Predictions of a model fitted to DFT for real and hypothetical materials (not calculations):

Within ML-r2SCAN, hexagonal Al3RhPu2 in P6_3/mmc, No. 194 is found to have a solar absorptance αs (opaque) of 42.0 %.